Surrogate-model predictions

{"formula": "R-3c Al2O3(0001) on P-3m1 BaMg2Sb2(0001)", "xc": "estimated r2SCAN+rVV10", "interface separation energy [J/m2]": 2.1}